# ML estimates for known or invented materials (not simulated directly)

We ran ML-r2SCAN with HSE06 band edges on Ni2In on SiGe(110) (remark: this method failed a lab check) and found that its electron barrier is 0.70 eV.